Task: estimate the ML-r2SCAN result for LaCoGeAs in P4/nmm.
Answer: shear modulus 50 GPa

Q: What does ML-r2SCAN give for Co13Ni10B6 in P-31c?
A: The electron-phonon resistivity at 300 K is 31.5 μΩ·cm.

Q: What does ML-r2SCAN give for Sr5Ca3La2Be13 in Pm?
A: The ΔE_f is 0.09 eV per atom.

Task: estimate the ML-r2SCAN result for AlIO4 in R-3m.
Answer: ion-clamped dielectric constant 3.92